| crystal | symmetry | system | method | remark | result |
|---|---|---|---|---|---|
| BaGe2O5 | Cmce | Al on Ge's site, in the growth that favours it most | ML-r2SCAN with HSE06 band edges | further charges may be stable | formation energy with Fermi level in mid gap 0.65 eV |
| Sr3EuZn4Te2S6 | P2_12_12_1 | Zn-site vacancy, at the defect's most favorable μ limit | ML-r2SCAN+rVV10 with HSE06 band edges | further charges may be stable | formation energy with Fermi level in mid gap 0.19 eV |
| CsKCu2TeS | Pmmn | Os on Cu's site | an ML model of the study of a defect (r2SCAN, against HSE06's band edges) | further charges may be stable | defect's formation energy in mid-gap, under the growth that favours it 3.52 eV |
| Ba2InNbO6 | Fm-3m | Cl on O's site, in the growth that favours it most | ML-r2SCAN with HSE06 band edges | further charges may be stable | formation energy with Fermi level in mid gap 1.91 eV |
| MgCd2ZnSe4 | I-4 | Li on Zn's site, in the growth that favours it most | ML-r2SCAN+rVV10 with HSE06 band edges | further charges may be stable | formation energy with Fermi level in mid gap 0.27 eV |
| silver aluminum tin sulfide (AgAlSnS4) | I-4 | Sb on the Al site | an ML model of the study of a defect (r2SCAN, against HSE06's band edges, with one trapped carrier's self-interaction removed) | further charges may be stable | defect's formation energy in mid-gap, under the growth that favours it 0.97 eV |
| dirubidium tungstate | C2/m | vanadium on the W site, at the defect's most favorable μ limit | ML-r2SCAN with HSE06 band edges | further charges may be stable | formation energy with Fermi level in mid gap 0.52 eV |
| zirconium oxide | Pbca | Fe on the Zr site, at the defect's most favorable μ limit | ML-r2SCAN with HSE06 band edges | further charges may be stable | formation energy with Fermi level in mid gap 1.03 eV |
| sillenite bismuth silicon oxide | - | F on the O site, at the defect's most favorable μ limit | ML-r2SCAN with HSE06 band edges | further charges may be stable | formation energy with Fermi level in mid gap -0.20 eV |
| magnesium silicon nitride | R-3m | H interstitial defect | an ML model of the study of a defect (r2SCAN, against HSE06's band edges) | further charges may be stable | defect's formation energy in mid-gap, under the growth that favours it 3.04 eV |
| dizinc stannate | Imma | Cl on the O site, at the defect's most favorable μ limit | ML-r2SCAN with HSE06 band edges | further charges may be stable | formation energy with Fermi level in mid gap 0.28 eV |
| byströmite (magnesium antimonate) | - | O-site vacancy, at the defect's most favorable μ limit | ML-r2SCAN with HSE06 band edges | further charges may be stable | formation energy with Fermi level in mid gap 0.87 eV |
| ordered GaAs0.875P0.125 | F-43m | Si on the As site, at the defect's most favorable μ limit | ML-r2SCAN with HSE06 band edges | further charges may be stable | formation energy with Fermi level in mid gap 0.16 eV |
| SrPb2NdAlTi3O12 | C2/c | Nb on the Ti site | an ML model of the study of a defect (r2SCAN, against HSE06's band edges) | further charges may be stable | defect's formation energy in mid-gap, under the growth that favours it 0.12 eV |
| Ag2ZnSiSe2S2 | C2 | Zn-site vacancy, at the defect's most favorable μ limit | ML-r2SCAN with HSE06 band edges | further charges may be stable | formation energy with Fermi level in mid gap 0.44 eV |
| AgGa7Si8O28 | P1 | Ni on Ga's site | an ML model of the study of a defect (r2SCAN, against HSE06's band edges) | further charges may be stable | defect's formation energy in mid-gap, under the growth that favours it 1.13 eV |
| FrNaTe | P4/nmm | Te on Fr's site, in the growth that favours it most | ML-r2SCAN+rVV10 with HSE06 band edges | further charges may be stable | formation energy with Fermi level in mid gap 1.39 eV |
| ordered Cd0.25Zn0.75Se | P-4m2 | Li on the Zn site, at the defect's most favorable μ limit | ML-r2SCAN+rVV10 with HSE06 band edges | further charges may be stable | formation energy with Fermi level in mid gap 0.00 eV |
| RuGa2 intermetallic | Fddd | Si on the Ga site, at the defect's most favorable μ limit | ML-r2SCAN with HSE06 band edges | further charges may be stable | formation energy with Fermi level in mid gap 0.51 eV |
| K4(H2P2O7)2·H2O | C2/c | O-site vacancy, at the defect's most favorable μ limit | ML-r2SCAN with HSE06 band edges | further charges may be stable | formation energy with Fermi level in mid gap 1.51 eV |
| Ba2AlSiP | P21/m | interstitial Ba, in the growth that favours it most | ML-r2SCAN+rVV10 with HSE06 band edges | further charges may be stable | formation energy with Fermi level in mid gap 1.66 eV |
| H3SbO4 | P2/c | H vacancy, in the growth that favours it most | ML-r2SCAN with HSE06 band edges | further charges may be stable | formation energy with Fermi level in mid gap 1.78 eV |
| cesium copper hafnium sulfide (CsCuHfS3) | P2_1/m | Ta on the Cs site, at the defect's most favorable μ limit | ML-r2SCAN+rVV10 with HSE06 band edges | further charges may be stable | formation energy with Fermi level in mid gap 3.33 eV |